{"compound": "crystalline Mo3W/a-ZrO2 interface, with 7 interfacial O atoms per nm²", "method": "ML-DFT-r2SCAN", "remark": "a learned potential made the glass", "work of separation W_sep without relaxation [J/m^2]": 2.81}
{"compound": "amorphous Si–As–Se (22 at.% Si, 25 at.% As and 53 at.% Se)", "method": "ML-r²SCAN with HSE06's shift", "remark": "a learned potential made the glass; this method failed a lab check", "predicted Tauc band gap [eV]": 1.96}
{"compound": "Zn4CdHg2SeS6", "space_group": "Cmc21", "system": "(110) slab, from the bulk band edges", "method": "ML-DFT-HSE06", "IP [eV]": 6.36}
{"compound": "film of Pnma BeAl2O4(101) on Pmn21 Cu2MgSiSe4(110)", "method": "ML-r²SCAN+rVV10", "remark": "this method failed a lab check", "work per unit area to separate the interface into two free surfaces [J/m^2]": 0.93}
{"compound": "TiAl in contact with 4H-SiC(000-1)", "method": "ML-DFT-r2SCAN", "areal energy density of the interface [J/m^2]": 0.72}
{"compound": "bilayer PbBi2S4", "method": "ML-r²SCAN+rVV10", "remark": "this method failed a lab check", "energy per unit area required to separate the layers [J/m^2]": 0.280}
{"compound": "Sn", "space_group": "I41/amd", "system": "dilute S solute", "method": "ML-DFT-r2SCAN", "solution energy relative to the elemental solute [eV]": 0.02}
{"compound": "TlV2Zn2CuAs4O15", "space_group": "P1", "method": "ML-DFT-HSE06", "ε_∞": 3.62}
{"compound": "amorphous Se65Al31La4 oxide", "method": "an ML model of a learned potential", "specific mass [g/cm^3]": 3.48}
{"compound": "BaZrO3/CaZr0.5Sn0.5O3 heterojunction, coherently strained to (001)-oriented SrTiO3", "method": "an ML model of a dielectric-dependent hybrid + SOC", "remark": "this method failed a lab check", "valence band offset E_v(BaZrO3) − E_v(CaZr0.5Sn0.5O3) [eV]": 0.36}
{"compound": "NiSi3/a-Al2O3 interface, with 4.5 interfacial O atoms per nm²", "method": "ML-DFT-r2SCAN", "remark": "a learned potential made the glass; this method failed a lab check", "effective metal work function [eV]": 4.18}
{"compound": "Ca in Ru at 750 K", "method": "ML-DFT-r2SCAN", "grain-boundary segregation free energy ΔG_seg [eV]": -1.13}
{"compound": "Lu2Y2Ge3", "space_group": "I213", "system": "(310) slab", "method": "ML-DFT-r2SCAN", "work function φ [eV]": 3.38}
{"compound": "Co2Ge3S3", "space_group": "R-3", "system": "C-on-S substitution, in the growth that favours it most", "method": "ML-r²SCAN with HSE06 band edges", "remark": "further charges may be stable", "formation energy with the Fermi level at midgap [eV]": 2.98}
{"compound": "amorphous Ag–Te (22 at.% Ag and 78 at.% Te)", "method": "ML-r²SCAN+rVV10", "remark": "a learned potential made the glass", "gravimetric density [g/cm^3]": 6.60}
{"compound": "Sr9Sb2RuI3O27", "space_group": "P4/mmm", "method": "ML-DFT-r2SCAN", "hole effective mass m_p* [m₀]": 6.7}
{"compound": "Sr2GaGeSb3Se11", "space_group": "Cmc21", "method": "ML-DFT-r2SCAN", "ε_∞": 9.8}
{"compound": "Y2RuGa4Ge2", "space_group": "I4/mmm", "method": "ML-DFT-r2SCAN", "free-carrier plasma frequency [eV]": 3.82}
{"compound": "amorphous Al-Zr-Hf-O-N (cation ratio Al:Zr:Hf = 44:34:22, N/(N+O) = 0.38)", "method": "ML-DFT-r2SCAN", "remark": "a learned potential made the glass", "DC dielectric constant": 18.8}
{"compound": "CTaSb4", "space_group": "F-43m", "method": "ML-DFT-r2SCAN", "elastic shear modulus [GPa]": 27.7}
{"compound": "1L-PdSe2 on an In(001) electrode", "method": "ML-r²SCAN+rVV10 with HSE06 band edges", "remark": "this method failed a lab check", "electron injection barrier [eV]": 0.65}
{"compound": "Ba3SrAl8Zn12", "space_group": "Cmcm", "method": "ML-DFT-r2SCAN", "free-carrier plasma frequency [eV]": 2.94}
{"compound": "Sc3Ni", "space_group": "P63/mmc", "system": "(10-11) slab", "method": "ML-DFT-r2SCAN", "work function φ [eV]": 3.20}
{"compound": "YInGa5N7", "space_group": "Pbcm", "method": "ML-DFT-r2SCAN", "hole effective mass m_p* [m₀]": 1.55}